Estimated by a model fitted to DFT

diamond cubic Si (Fd-3m), Ag on Si's site next to interstitial vanadium (V, which isn't a vacancy) by estimated HSE => E_bind (> 0 is attractive) for Ag_Si[0] + vanadium_i[+1] -> (Ag_Si–vanadium_i)[+1] 1.37 eV
zinc-blende SiC, nearest-neighbour configuration of one P atom in place of a host Si atom and a single As atom replacing Si by ML-predicted HSE06 => pair binding energy for a Fermi level at the valence band's top -0.49 eV